# Values estimated by a neural network (not simulated directly)

ML-r2SCAN gives CaMn$_2$P$_2$ (P$\bar{3}$m1) a compression modulus of 65 GPa.